Values estimated by a neural network for materials that may not exist (not first-principles results):

We ran ML-r2SCAN meta-GGA on ThOs4Ge10P2 (P21/c) and found that its lattice contribution to the thermal conductivity at room temperature (directional average, single isotope per element, r2SCAN + BTE) is 4.0 W m⁻¹ K⁻¹.
When SbSnBO4 (P21) (at a temperature of 300 K) is calculated with ML-r²SCAN+rVV10, the κ_lat without phonon-isotope scattering is 1.58 W m⁻¹ K⁻¹.
When BaSr6ZrO9 (Imm2) is calculated with ML-r2SCAN meta-GGA, the lattice contribution to the thermal conductivity at room temperature (directional average, single isotope per element, r2SCAN + BTE) is 3.8 W m⁻¹ K⁻¹.
When CaGdSiO4F (C2/c) (at a temperature of 300 K) is calculated with ML-r2SCAN meta-GGA, the κ_lat without phonon-isotope scattering is 1.88 W m⁻¹ K⁻¹.
We ran ML-r2SCAN meta-GGA on YTi3O6 (P6322) (temperature: 300) and found that its lattice contribution to the thermal conductivity at room temperature (directional average, single isotope per element, r2SCAN + BTE) is 9.3 W m⁻¹ K⁻¹.
We ran ML-r2SCAN meta-GGA on Zn2ScPN4 (I-4) (temperature: 300) and found that its lattice contribution to the thermal conductivity at room temperature (directional average, single isotope per element, r2SCAN + BTE) is 21.3 W m⁻¹ K⁻¹.
When Ge2O3 (P-1) (at a temperature of 300 K) is calculated with ML-r²SCAN+U, the κ_lat without phonon-isotope scattering is 10.4 W m⁻¹ K⁻¹.
When CaLu2Zn3Ag2O8 (C2/c) is calculated with ML-r2SCAN meta-GGA, the lattice contribution to the thermal conductivity at room temperature (directional average, single isotope per element, r2SCAN + BTE) is 6.0 W m⁻¹ K⁻¹.
When Li2SrSnSe4 (I-42m) (temperature: 300) is calculated with ML-r2SCAN meta-GGA, the lattice contribution to the thermal conductivity at room temperature (directional average, single isotope per element, r2SCAN + BTE) is 1.70 W m⁻¹ K⁻¹.
When SrZn2CdTe4 (I-4) (temperature: 300) is calculated with ML-r2SCAN meta-GGA, the lattice contribution to the thermal conductivity at room temperature (directional average, single isotope per element, r2SCAN + BTE) is 0.84 W m⁻¹ K⁻¹.
When Zn2SeTe (I-42d) (temperature: 300) is calculated with ML-r2SCAN meta-GGA, the lattice contribution to the thermal conductivity at room temperature (directional average, single isotope per element, r2SCAN + BTE) is 12.8 W m⁻¹ K⁻¹.
We ran ML-r²SCAN+rVV10 on tungsten(VI) oxytetrachloride (WOCl4) (I4) (at a temperature of 300 K) and found that its κ_lat without phonon-isotope scattering is 1.99 W m⁻¹ K⁻¹.
We ran ML-r²SCAN+rVV10 on LiCa2GaSnGeSe8 (P2) (at a temperature of 300 K) and found that its κ_lat without phonon-isotope scattering is 0.71 W m⁻¹ K⁻¹.
When Sr2InSbO6 (P21/c) (at 300 K) is calculated with ML-r2SCAN meta-GGA, the κ_lat without phonon-isotope scattering is 3.6 W m⁻¹ K⁻¹.
When K2LiCoF6 (Immm) (at a temperature of 300 K) is calculated with ML-r²SCAN+U, the κ_lat without phonon-isotope scattering is 1.64 W m⁻¹ K⁻¹.
When RbAgPo2As16 (P21/m) (temperature: 300) is calculated with ML-r²SCAN+rVV10, the lattice contribution to the thermal conductivity at room temperature (directional average, single isotope per element, r2SCAN + BTE) is 0.58 W m⁻¹ K⁻¹.